* Ca8CoRuIr2 (R3m): ML-r2SCAN states at Fermi level 0.495 per eV per atom
* GeTi3O8 (P1), at 300 K: ML-r2SCAN frequency below which heat is carried (90%) 235 cm-1
* SrInRh3Se2 (R-3m): ML-r2SCAN Debye temperature 286 K
* BaBr (P4/nmm): ML-r2SCAN+rVV10 highest plasma frequency 3.28 eV
* ZrNa2XeI5Br3 (P-1): ML-r2SCAN+rVV10 shifted to the HSE06 gap efficiency of an ideal solar cell 0.5 μm thick by direct absorption 10.7 %
* melt-quenched amorphous Si–Ti–P–Al–O (18.9 at.% Si, 9.6 at.% Ti, 3 at.% P, 1.7 at.% Al and 66.9 at.% O): ML-r2SCAN+rVV10 (remark: a learned potential made the glass) mean coordination of the cations 4.21
* RhCr3B4O12 (R32): ML-r2SCAN+U and HSE06 elastic constant (C11) 426 GPa
* Bi4Cu2Co2Hf3 (P1): ML-r2SCAN electron polaron mass 0.79 m_e
* Ca4Bi6O13 (Amm2): ML-r2SCAN widest phonon gap 8 cm-1
* IrCaGe2 (Cmcm): ML-r2SCAN largest atomic moment 0.151 μB
* O4Ga3Al (R3): ML-r2SCAN Poisson ratio 0.287
* YBi2O4Br (P4/mmm), at 300 K: ML-r2SCAN lattice thermal diffusivity 3.59 mm²/s
* YIr2Ag5 (P-421m): ML-r2SCAN interband ε2 (0.75 eV) 47.0
* Mg4Ti2SnBIr8 (P4/mmm): ML-r2SCAN resistivity times mean free path along worst axis 34.4 ×10⁻¹⁶ Ω m²
* PbRb2S2 (P2_1/c): ML-r2SCAN+rVV10 distance to the next valence band 0.042 eV
* YRe2Si10B12N (Immm): ML-r2SCAN Young's modulus 410 GPa
* Sr12Te6SeS3O2 (C2/m): ML-r2SCAN+rVV10 shifted to the HSE06 gap direct absorption at 589 nm 0.0 per μm
* Cu6Mg2Ra3BaF24 (Cmme), at 300 K: ML-r2SCAN tunnelling percent of conductivity 40.3
* Zn6Rh8Te (P4/mmm): ML-r2SCAN Young's modulus 201 GPa
* Si2Se3Te (Cm): ML-r2SCAN+rVV10 elastic constant (C11) 28 GPa
* Sn6Sr (P4/nbm): ML-r2SCAN interband ε2 (2 eV) 30.0
* Sr3WN4 (Pmn21), Nb on W's site: ML-HSE06 (remark: further charges may be stable) transition level below conduction band (0/-1) 2.36 eV
* YAl2Sn (P4/mmm): ML-r2SCAN (remark: probably metallic, and in good metals electrons carry most of the heat) minimum lattice thermal conductivity 0.738 W/(m K)
* Ni7Cr3 (C2/m): ML-r2SCAN hydrostatic bulk modulus 183 GPa